All results below come from a machine-learned surrogate that estimates what the named method would give; none is a calculation or measurement. Some random noise has been added.

According to ML-predicted DFT-r2SCAN, the work of separation after relaxation for the Zr(0001)/FeB-structured TiSi(110) interface with 1/4 ML of Zr (remark: not checked against measurements) equals 3.28 J/m^2.
ML-predicted r2SCAN+rVV10 puts the relaxed work of separation (impurity left on the energetically preferred surface) for the Sb(0001)/fluorite-structured SrF2(111) interface after the addition of a sheet density of 7.0e14 Cr atoms per cm² (remark: this method failed a lab check: a work of adhesion's change between two substrates) at about 0.6 J/m^2.
Note on a film of CuPd(110) on Sr-terminated cubic perovskite-structured SrVO3(001) with a sheet density of 2.7e14 N atoms per cm² at the interface (remark: not checked against measurements): relaxed work of separation (impurity left on the energetically preferred surface) with ML-predicted DFT-r2SCAN is 0.96 J/m^2.
Question: For a film of Ag(001) on Sr-terminated orthorhombic perovskite-structured SrHfO3(010) with 6.0e14 B atoms per square centimetre at the interface (remark: not checked against measurements), what is the interfacial work of separation in ML-predicted DFT-r2SCAN? Answer: 1.4 J/m^2.
As for sinoite-structured Si2N2O(110) covered first with an amount of C equivalent to 1.40 ML and then with Sc(0001) (remark: not checked against measurements), the relaxed work of separation with ML-predicted DFT-r2SCAN comes out at 0.9 J/m^2.
We report the ML-predicted r2SCAN+rVV10 film-substrate work of separation (including relaxation, with the impurity remaining on the surface where it is more stable) for W(110) on orthorhombic perovskite-structured YAlO3(010) with C impurities at 2.7e14 cm⁻² where the two meet (remark: this method failed a lab check: a work of adhesion's change between two substrates) as about 2.56 J/m^2.
The impurity-modified work of separation for Ir(001) on bismite-structured Bi2O3(010) with C impurities at 7.5e14 cm⁻² where the two meet (remark: this method failed a lab check: a work of adhesion's change between two substrates), according to ML-predicted r2SCAN+rVV10, is about 0.75 J/m^2.
The value we adopt for the ML-predicted r2SCAN+rVV10 relaxed work of separation of the Cr(110)/Si3N4(10-10) (β-silicon nitride type) boundary decorated with 9.1 atoms of Al per square nanometre (remark: this method failed its lab check) is 2.4 J/m^2.
The ML-predicted r2SCAN+rVV10 functional places the relaxed work of separation for an interface holding a sheet density of 6.9e14 O atoms per cm² between Os(0001) and β-YF3-structured YF3(001) (remark: this method failed a lab check: a work of adhesion's change between two substrates) at 0.3 J/m^2.
[ML-predicted DFT-r2SCAN] The work of adhesion (energy per area to part the interface into relaxed surfaces, leaving the impurity where the energy is lower) for an interface holding 0.90 ML of S between Ta(110) and ZrO2(001) (tetragonal zirconia type) (remark: not checked against measurements) is 0.0 J/m^2.
